Estimates from a network trained on simulations for real and hypothetical materials (not calculations)

* amorphous Ta63Si32Ti5 oxide: ML-r²SCAN (remark: a learned potential made the glass) estimated band gap including tail states 3.7 eV
* amorphous Se-Ta-Ga (15 at.% Ta and 12 at.% Ga, balance Se): ML-HSE06 (remark: a learned potential made the glass) estimated energy gap excluding band tails 2.0 eV
* amorphous Se-Ge-Ga-S (39 at.% Ge, 12 at.% Ga and 6 at.% S, balance Se): ML-r2SCAN+D3 (remark: a learned potential made the glass) estimated energy gap excluding band tails 1.5 eV
* amorphous Ga-Se-S (35 at.% Se and 15 at.% S, balance Ga): ML-r2SCAN+D3 (remark: a learned potential made the glass) estimated energy gap excluding band tails 2.1 eV
* amorphous Ta47Se46Al7 oxynitride with 21% N: ML-r²SCAN (remark: a learned potential made the glass) estimated band gap including tail states 2.5 eV
* amorphous S64La36 oxynitride with 21% N: ML-HSE06 (remark: a learned potential made the glass) estimated band gap including tail states 4.5 eV
* amorphous Si57Al23Sr20 oxide: ML-r²SCAN (remark: a learned potential made the glass) estimated band gap including tail states 4.4 eV
* amorphous Si41Mg33Al21Y5 oxide: ML-r²SCAN (remark: a learned potential made the glass) estimated band gap including tail states 4.3 eV
* amorphous Te-Ge-S (33 at.% Ge and 30 at.% S, balance Te): ML-r2SCAN+D3 (remark: a learned potential made the glass) estimated energy gap excluding band tails 1.2 eV
* amorphous Si48La46Ti6 oxide: ML-r²SCAN (remark: a learned potential made the glass) estimated band gap including tail states 3.9 eV
* amorphous (Si<sub>0.86</sub>Ti<sub>0.14</sub>)O<sub>2</sub>: ML-r²SCAN (remark: a learned potential made the glass) estimated band gap including tail states 4.0 eV
* amorphous Se64Y30Al6 oxide: ML-r²SCAN (remark: a learned potential made the glass) estimated band gap including tail states 3.4 eV
* amorphous Y<sub>25.7</sub>Si<sub>15.8</sub>O<sub>35.1</sub>N<sub>23.4</sub>: ML-r²SCAN (remark: a learned potential made the glass) estimated band gap including tail states 3.2 eV
* amorphous Ge-Se-Ga (37 at.% Se and 12 at.% Ga, balance Ge): ML-HSE06 (remark: a learned potential made the glass) estimated energy gap excluding band tails 1.7 eV
* amorphous magnesium aluminum hafnium silicon oxide (Mg<sub>0.42</sub>Al<sub>0.26</sub>Hf<sub>0.2</sub>Si<sub>0.12</sub>O<sub>1.45</sub>): ML-HSE06 (remark: a learned potential made the glass) estimated band gap including tail states 5.2 eV
* amorphous Se-Ge-Te (12 at.% Ge and 11 at.% Te, balance Se): ML-r2SCAN+D3 (remark: a learned potential made the glass) estimated energy gap excluding band tails 1.5 eV
* amorphous As71Al29 oxynitride with 24% N: ML-HSE06 (remark: a learned potential made the glass) estimated band gap including tail states 3.6 eV
* amorphous Y<sub>15.3</sub>Si<sub>14.1</sub>Sc<sub>12</sub>O<sub>37.5</sub>N<sub>21.1</sub>: ML-r²SCAN (remark: a learned potential made the glass) estimated band gap including tail states 3.2 eV
* amorphous silicon aluminum titanium lanthanum oxide (Si<sub>0.66</sub>Al<sub>0.21</sub>Ti<sub>0.08</sub>La<sub>0.05</sub>O<sub>1.87</sub>): ML-r²SCAN (remark: a learned potential made the glass) estimated band gap including tail states 3.3 eV
* amorphous Sb36As19Te45: ML-HSE06 (remark: a learned potential made the glass) estimated energy gap excluding band tails 1.2 eV
* amorphous Se-Zn-As-Si (13 at.% Zn, 5 at.% As and 2 at.% Si, balance Se): ML-r2SCAN+D3 (remark: a learned potential made the glass) estimated energy gap excluding band tails 1.5 eV
* amorphous Se-Sb-Ga-Ge (18 at.% Sb, 15 at.% Ga and 11 at.% Ge, balance Se): ML-r2SCAN+D3 (remark: a learned potential made the glass) estimated energy gap excluding band tails 1.6 eV
* amorphous Si<sub>31.7</sub>Ti<sub>1.7</sub>Al<sub>1.4</sub>O<sub>57.3</sub>N<sub>7.8</sub>: ML-r²SCAN (remark: a learned potential made the glass) estimated band gap including tail states 2.7 eV
* amorphous As33S67: ML-HSE06 (remark: a learned potential made the glass) estimated energy gap excluding band tails 2.8 eV